Calculated results with some random noise added

| Crystal | Case | Functional | Remark | Transition level above valence band (+1/0) [eV] |
|---|---|---|---|---|
| polar orthorhombic HfO2 | substitutional Si on the Hf site adjacent to Sc occupying one Hf site | approximate HSE06 | the host may rearrange around Sc_Hf–Si_Hf(+1) | 0.73 |